Machine-learning estimates, not calculations

formula, symmetry, system, method, remark, result
4H-SiC, P63mc, nearest-neighbor pair of a F interstitial and a C vacancy, ML-estimated HSE06, shallow levels aren't counted, ε(0/-1) − E_V 2.34 eV
monoclinic HfO2, -, Na at an interstitial site as a nearest neighbour of one K atom in an interstitial position, estimated HSE06, -, binding energy for K_i(+1) + Na_i(-1) → K_i–Na_i(0) 0.61 eV